Estimates for ideal, clean interfaces

estimated r2SCAN+rVV10 predicts that a RuAl(110)/PbF2(111) stack (remark: this method failed a lab check: work of separation) has a work of separation of 0.9 J/m².
estimated r2SCAN+rVV10 predicts that RhSi(001) (FeSi type) covered by Re(0001) (remark: this method has passed no lab check, and failed one on pairs that react) has a work of separation of 4 J/m².
estimated r2SCAN+rVV10 gives a Cu2ZnSnS4(001)/Cu3TaS4(100) stack a work of separation of 1.2 J/m².
estimated r2SCAN+rVV10 gives I-42d CuBSe2(101) on Amm2 BaTiO3(010) a work of separation of 0.9 J/m².
estimated r2SCAN+rVV10 predicts that a Ta2B(101)/Y2BiO2(101) stack has a work of separation of 2.2 J/m².
estimated r2SCAN+rVV10 predicts that a Hf3AlN(021)/A15 W(100) stack has a work of separation of 5.2 J/m².
estimated r2SCAN+rVV10 gives a NbC(100)/IrO2(100) stack a work of separation of 3 J/m².
estimated r2SCAN+rVV10 gives P63mc AlN(0001)B on R-3c Al2O3(0001) a work of separation of 2.5 J/m².
estimated r2SCAN+rVV10 predicts that P63/mmc Hf(10-10) on P4/nmm LaSF(001) (remark: this method failed a lab check: work of separation) has a work of separation of 1.8 J/m².
estimated r2SCAN+rVV10 gives a TiSi2(001) [Cmcm]/Ag(110) stack a work of separation of 1.9 J/m².
estimated r2SCAN+rVV10 gives Pm-3m PrMg(111) on Fm-3m CoSi2(110) a work of separation of 3.1 J/m².
estimated r2SCAN+rVV10 gives a Pd4S(110)/MnIr(112) stack a work of separation of 3.9 J/m².
estimated r2SCAN+rVV10 gives HfSi(111) (FeB type) covered by Y(0001) (remark: this method has passed no lab check, and failed one on pairs that react) a work of separation of 2.7 J/m².
estimated r2SCAN+rVV10 predicts that P63/mmc Ti2AlN(0001) on Pnma SrCO3(101) (remark: this method failed a lab check: work of separation) has a work of separation of 1.1 J/m².
estimated r2SCAN+rVV10 predicts that a CuAu(101)/V3S(101) stack has a work of separation of 2.8 J/m².
estimated r2SCAN+rVV10 gives P4/mmm TiAlN2(110) [rock salt (100)] on Pm-3m SrMg(100) a work of separation of 1.3 J/m².
estimated r2SCAN+rVV10 predicts that a Nb3Se4(10-10)/Ni3Se2(01-12) stack has a work of separation of 1 J/m².
estimated r2SCAN+rVV10 gives a TiSi2(010) [Cmcm]/ZnSe(100) stack (remark: this method failed a lab check: work of separation) a work of separation of 1.4 J/m².
estimated r2SCAN+rVV10 predicts that a K2O(111)/La3TaO7(110) stack has a work of separation of 1.4 J/m².
estimated r2SCAN+rVV10 gives a NbRh3(111)/Pd3Sn(100) stack a work of separation of 4 J/m².
estimated r2SCAN+rVV10 predicts that Pmc21 AlInN2(110) [wurtzite (10-10)] on Cmcm TlI(010) has a work of separation of 0.8 J/m².
estimated r2SCAN+rVV10 predicts that a HfIr3(100)/NiGe(001) stack has a work of separation of 4.1 J/m².
estimated r2SCAN+rVV10 predicts that a Sc5Ge3(0001)/AgBr(111) stack (remark: this method failed a lab check: work of separation) has a work of separation of 2 J/m².
estimated r2SCAN+rVV10 predicts that an YH2(110)/MnTiO3(01-12) stack (remark: this method failed a lab check: work of separation) has a work of separation of 1.9 J/m².
estimated r2SCAN+rVV10 gives a BaPd(010)/Pm(0001) stack a work of separation of 1.3 J/m².
estimated r2SCAN+rVV10 predicts that a Pd7Se4(110)/CaMoO4(101) stack (remark: this method failed a lab check: work of separation) has a work of separation of 0.8 J/m².
estimated r2SCAN+rVV10 gives a Pd(110)/V6Si5(011) stack a work of separation of 4.4 J/m².
estimated r2SCAN+rVV10 predicts that a ScAl3(100)/TbNiSb(100) stack (remark: this method failed a lab check: work of separation) has a work of separation of 2.2 J/m².
estimated r2SCAN+rVV10 predicts that a Cu6Sn5(110)/Ca3BN3(110) stack (remark: this method failed a lab check: work of separation) has a work of separation of 1.3 J/m².
estimated r2SCAN+rVV10 gives a TiRu(110)/GaP(110) stack (remark: this method failed a lab check: work of separation) a work of separation of 3 J/m².
estimated r2SCAN+rVV10 gives a TbZn(110)/CuGaSe2(101) stack (remark: this method failed a lab check: work of separation) a work of separation of 2 J/m².
estimated r2SCAN+rVV10 gives a PdCoO2(01-12)/Sc2Te3(001) stack (remark: this method failed a lab check: work of separation) a work of separation of 1.7 J/m².